Formula  Space group  Theory  Remark  Result
Ti2TaAu2  P31m  ML-r²SCAN  -  formation energy per atom -0.28 eV per atom
SrCaPdO3  Imm2  ML-r2SCANh  without LO-TO splitting  highest phonon wavenumber at q = 0 (without LO–TO splitting) 614 cm⁻¹
Al(001) in contact with LaScO3(010)  -  ML-r2SCAN+rVV10  this method failed a lab check  work of separation W_sep 1.51 J m⁻²
MgGe2S4  Fd-3m  ML-r²SCAN  -  bulk resistivity at room temperature 83 μΩ-cm